Machine-learning estimates, not calculations

Crystal, Functional, Remark, W_sep [J/m^2]
I-4 Ti3Ge(101) on R-3m RbLuO2(0001), estimated r²SCAN+rVV10, this method failed a lab check: work of separation, 0.43
hexagonal NbSi2(10-10)/tetragonal CaZnF4(101) junction, estimated r²SCAN+rVV10, this method failed a lab check: work of separation, 1.67
P4/mmm MnPt(001) on R-3m CaCN2(01-12), estimated r²SCAN+rVV10, this method failed a lab check: work of separation, 0.73
Tl(0001) on ZnWO4(010) (wolframite structure), estimated r²SCAN+rVV10, this method failed a lab check: a work of adhesion's change between two substrates, 0.5
tetragonal Y2BiO2(001)/cubic TlBr(100) junction, estimated r²SCAN+rVV10, this method failed a lab check: work of separation, 0.82
Pm-3m LaB6(111) on Fddd Ag2SeO4(001), estimated r²SCAN+rVV10, this method failed a lab check: work of separation, 1.41
P-3m1 ZrTe2(0001) on P4mm PbTiO3(100), estimated r²SCAN+rVV10, this method failed a lab check: work of separation, 0.35
hexagonal Zr(10-10)/cubic VRh3(100) junction, estimated r²SCAN+rVV10, -, 5.08
Fm-3m YH2(110) on Cmcm FeAl6(100), estimated r²SCAN+rVV10, -, 1.89
cubic Cu(100)/tetragonal Zr3GeO8(001) junction, estimated r²SCAN+rVV10, this method failed a lab check: work of separation, 1.25
cubic BaNbO3(100)/cubic ThP(100) junction, estimated r²SCAN+rVV10, -, 2.36
P-3m1 SrZn2P2(10-11) on I4/mmm Ca4P2O(110), estimated r²SCAN+rVV10, -, 1
hexagonal CdSe(0001)B/hexagonal CdS(0001)B junction, estimated r²SCAN+rVV10, -, 1.05
tetragonal NbGa3(001)/hexagonal Ti3SiC2(0001) junction, estimated r²SCAN+rVV10, -, 4.31
rhombohedral RhF3(0001)/rhombohedral Al2O3(0001) junction, estimated r²SCAN+rVV10, -, 3.36
cubic LaMg3(110)/cubic GaSb(110) junction, estimated r²SCAN+rVV10, this method failed a lab check: work of separation, 1.55
P6/mmm YGa2(0001) on I41/amd TbVO4(100), estimated r²SCAN+rVV10, this method failed a lab check: work of separation, 2.34
rhombohedral Ni3S2(10-11)/orthorhombic Y3Ge5(001) junction, estimated r²SCAN+rVV10, -, 1.78
orthorhombic IrGe(011)/trigonal SrMg2Sb2(10-11) junction, estimated r²SCAN+rVV10, this method failed a lab check: work of separation, 1.37
tetragonal MnPt(110)/tetragonal GeO2(110) junction, estimated r²SCAN+rVV10, this method failed a lab check: work of separation, 1.31
tetragonal TaO2(110)/cubic Xe(111) junction, estimated r²SCAN+rVV10, this method failed a lab check: work of separation, 0.29
cubic HoRh(110)/cubic NaF(100) junction, estimated r²SCAN+rVV10, this method failed a lab check: work of separation, 0.75
hexagonal NbN(10-10)/trigonal Ba3MgNb2O9(10-12) junction, estimated r²SCAN+rVV10, this method failed a lab check: work of separation, 1.29
Pm-3m TbZn(100) on Fm-3m KCl(100), estimated r²SCAN+rVV10, this method failed a lab check: work of separation, 0.34